a (112̄)-oriented Ba₂SnTe₂O₂ surface (#11) (from the bulk band edges) was studied in ML-r2SCAN+rVV10, where its ionization potential equals 4.61 eV.
Within ML-HSE06 hybrid DFT, a (110)-oriented CsSbO₂ surface (#15) (from the bulk band edges) is found to have an ionization potential of 3.74 eV.
Within ML-HSE06 hybrid DFT, a (101)-oriented double perovskite Mn₂CrSbO₆ surface (from the bulk band edges) is found to have an ionization potential of 6.35 eV.
a (121)-oriented MgTe surface (#34) (from the bulk band edges) was studied in ML-r2SCAN meta-GGA, where its ionization potential equals 6.19 eV.